1. Ba(NH<sub>3</sub>)<sub>2</sub>Se<sub>2</sub> (P-1): ML-r2SCAN+rVV10 conduction-band effective mass 0.49 mₑ
2. monolayer WSe<sub>2</sub> on a VN(100) electrode: ML-r2SCAN+rVV10 with HSE06 band edges (remark: this method failed a lab check) n-type SBH 0.43 eV